Surrogate-model predictions

1. Ir3Si4(100) on top of La2O2Te(101): estimated r2SCAN+rVV10 (remark: this method failed a lab check: work of separation) work of separation 1.03 J/m²
2. NiB(010) on top of SiC(110) (F-43m): estimated r2SCAN+rVV10 (remark: this method failed a lab check: work of separation) work of separation 2.94 J/m²
3. ZnO(10-10) on top of CdGeAs2(100): estimated r2SCAN+rVV10 work of separation 1.04 J/m²
4. Al3Sc(111) on Sc2Si2O7(110) (thortveitite structure): estimated r2SCAN+rVV10 (remark: this method failed a lab check: a work of adhesion's change between two substrates) work of separation 0.91 J/m²
5. ZrTe(10-10) on top of LaMg(110): estimated r2SCAN+rVV10 work of separation 1.51 J/m²
6. RhSi(111) on top of NdGa2(0001): estimated r2SCAN+rVV10 work of separation 3.36 J/m²
7. MoO3(100)/CuPd(110) interface: estimated r2SCAN+rVV10 (remark: this method failed a lab check: a work of adhesion's change between two substrates) work of separation 0.9 J/m²
8. SrTiN2(001) on top of InGaAs2(001) [zincblende (100)]: estimated r2SCAN+rVV10 work of separation 1 J/m²
9. Ta2C(0001) on top of TeO3(0001): estimated r2SCAN+rVV10 (remark: this method failed a lab check: work of separation) work of separation 7.59 J/m²
10. Na(100) on top of Pt2Si3(10-10): estimated r2SCAN+rVV10 work of separation 1.44 J/m²
11. TaN(10-11) (P-62m) on top of LaTaO4(100): estimated r2SCAN+rVV10 (remark: this method failed a lab check: work of separation) work of separation 1.56 J/m²
12. PtIn2(110) on top of Sc2Si2O7(010): estimated r2SCAN+rVV10 (remark: this method failed a lab check: work of separation) work of separation 0.92 J/m²
13. TiTc(110) on top of NbP(001): estimated r2SCAN+rVV10 work of separation 4.46 J/m²
14. MgI2(0001) on top of AlAs(110): estimated r2SCAN+rVV10 work of separation 0.18 J/m²
15. TmMg(100) on top of CuCrO2(1-102): estimated r2SCAN+rVV10 (remark: this method failed a lab check: work of separation) work of separation 2.47 J/m²
16. Sn(101) on top of IrGe(001): estimated r2SCAN+rVV10 work of separation 2.03 J/m²
17. I-42d CdGeAs2(100) on I-4 ZnIn2Se4(100): estimated r2SCAN+rVV10 work of separation 0.85 J/m²
18. β-silicon nitride-structured Si3N4(10−10)/Ca(001) interface: estimated r2SCAN+rVV10 (remark: this method failed its lab check) work of separation 2.04 J/m²
19. Sr(0001) on top of SrCuAs(0001): estimated r2SCAN+rVV10 (remark: this method failed a lab check: work of separation) work of separation 1.05 J/m²
20. LaZn(111) on top of rhombohedral Al2O3(0001): estimated r2SCAN+rVV10 (remark: this method failed a lab check: work of separation) work of separation 2.08 J/m²
21. NiAl(110) on top of Ru(0001): estimated r2SCAN+rVV10 work of separation 4.6 J/m²
22. FeCo(110) on top of Li(110): estimated r2SCAN+rVV10 work of separation 2.14 J/m²
23. PtCoO2(0001) on top of SrIn2P2(0001): estimated r2SCAN+rVV10 (remark: this method failed a lab check: work of separation) work of separation 3.69 J/m²
24. Na3P(10-10) on top of hexagonal CdSe(0001)B: estimated r2SCAN+rVV10 work of separation 1.09 J/m²
25. Sr2Nb2O7(010) on top of Nd2S3(101): estimated r2SCAN+rVV10 work of separation 0.81 J/m²
26. ScAl3(110) on top of Cu6Sn5(100): estimated r2SCAN+rVV10 work of separation 2.25 J/m²
27. ThTe(111) on top of Ca(110): estimated r2SCAN+rVV10 work of separation 1.24 J/m²
28. Fe3Al2Si4(010) on top of ZrTe2(0001): estimated r2SCAN+rVV10 work of separation 0.9 J/m²
29. CuPd(110) on B-ended TiB2(0001) (aluminium diboride structure): estimated r2SCAN+rVV10 (remark: this method has passed no lab check, and failed one on pairs that react) work of separation 4.22 J/m²
30. Zr3Al3C5(0001) on top of tetragonal MoO2(101): estimated r2SCAN+rVV10 work of separation 3.25 J/m²
31. Sr-terminated SrZrO3(101)/Fe(110) interface: estimated r2SCAN+rVV10 (remark: this method failed a lab check: a work of adhesion's change between two substrates) work of separation 1.14 J/m²
32. PrMg2(111) on top of TiN(100): estimated r2SCAN+rVV10 work of separation 1.67 J/m²